# Surrogate-model predictions for materials that may not exist (not calculations)

[ML-r2SCAN+rVV10 with HSE06 band edges] Bi₂GeTe₄(0001) [R3̄m] on a Ca₄P₂O(001) [I4/mmm] substrate: valence-band edge of the film above that of the substrate = -0.19 eV
[ML-r2SCAN+rVV10 with HSE06 band edges] ScPdSb(100) [F4̄3m] on a CaZrS₃(010) [Pnma] substrate: valence-band edge of the film above that of the substrate = 2.03 eV
[ML-r2SCAN+rVV10 with HSE06 band edges] GaAs(110) [F4̄3m] on a Si(111) [Fd3̄m] substrate: valence-band edge of the film above that of the substrate = -0.16 eV
[ML-r2SCAN+rVV10 with HSE06 band edges] BaTe₂(101) [I4/mcm] on a Si(110) [Fd3̄m] substrate, coincidence cell 3: valence-band edge of the film above that of the substrate = 0.08 eV
[ML-r2SCAN+rVV10 with HSE06 band edges] BaSrTi₂O₆(100) [I4mm] [perovskite (110)] on a SrTiO₃(100) [Pm3̄m] substrate: valence-band edge of the film above that of the substrate = 0.07 eV
[ML-r2SCAN+rVV10 with HSE06 band edges] ScAlN₂(110) [Pmc2₁] [wurtzite (10-10)] on a Ca₂AsI(101̄4) [R3̄m] substrate: valence-band edge of the film above that of the substrate = -1.50 eV
[ML-r2SCAN+rVV10 with HSE06 band edges] GaS(0001) [P6₃/mmc] on a RuAs₂(001) [Pnnm] substrate, coincidence cell 2: valence-band edge of the film above that of the substrate = -1.23 eV
[ML-r2SCAN+rVV10 with HSE06 band edges] Pn-3m Ag2O(110) on Fm-3m RbF(100): valence-band edge of the film above that of the substrate = 3.69 eV